Surrogate-model predictions

| crystal | symmetry | system | method | result |
|---|---|---|---|---|
| theta-Al2O3 | C2/m | Ba on Al's site next to interstitial Cu | ML-HSE06 | binding energy Eb (Ba_Al′ + Cu_i′ -> (Ba_Al-Cu_i)′′, positive if bound) 0.23 eV |
| zinc-blende InP | F-43m | P on In's site next to Ta on In's site | ML-estimated HSE06 | binding energy Eb (P_In^•• + Ta_In^•• -> (P_In-Ta_In)^••••, positive if bound) -1.09 eV |
| 2H-aluminum nitride | - | Mn_Al-Ga_Al associate | ML-estimated HSE06 | binding energy Eb (Ga_Al^× + Mn_Al^• -> (Ga_Al-Mn_Al)^•, positive if bound) 0.02 eV |
| 4H-silicon carbide | #186 | N_i-K_i associate | surrogate HSE06 | binding energy Eb (neutral pair from neutral constituents, positive if bound) 2.42 eV |
| alpha-gallium nitride | - | Sb_Ga-Ag_Ga associate | ML-estimated HSE06 | binding energy Eb (Ag_Ga′ + Sb_Ga^•• -> (Ag_Ga-Sb_Ga)^•, positive if bound) 1.06 eV |
| bixbyite indium oxide | #206 | N_i-B_In associate | ML-HSE06 | binding energy Eb (B_In^× + N_i^•• -> (B_In-N_i)^••, positive if bound) 1.57 eV |
| monoclinic HfO2 | P21/c | P on Hf's site next to interstitial F | ML-HSE06 | binding energy Eb (neutral pair from neutral constituents, positive if bound) 3.86 eV |
| low quartz (silica) | - | N_i-C_i associate | estimated HSE06 | binding energy Eb (neutral pair from neutral constituents, positive if bound) 3.47 eV |
| beta-gallium oxide | - | Ga_i-Sn_Ga associate | ML-estimated HSE06 | binding energy Eb (EF = Ev + Eg/2, positive if bound) -1.18 eV |
| ordered Hf0.5Zr0.5O2 | #7 | V_O-Fe_Zr associate, an ordered alloy | surrogate HSE06 | binding energy Eb (Fermi level at the host's own trapped hole's level, positive if bound) 0.26 eV |
| h-boron nitride | #194 | P_B-Cl_N associate | ML-estimated HSE06 | binding energy Eb (n-type limit, EF = Ec, positive if bound) 3.46 eV |
| monoclinic zirconia | - | Re_Zr-N_O associate | estimated HSE06 | binding energy Eb (N_O′ + Re_Zr′′ -> (N_O-Re_Zr)′′′, positive if bound) -0.29 eV |